Approximate values from a learned model for real and hypothetical materials (not calculations).

ML-DFT-r2SCAN gives Ca2ThMn2NbP4 (space group Pm) an interband ε2 (1.25 eV) of 14.2.
ML-r2SCAN+rVV10 gives Bi₄AsSe₃ (space group No. 139) an interband ε2 (1.25 eV) of 17.0.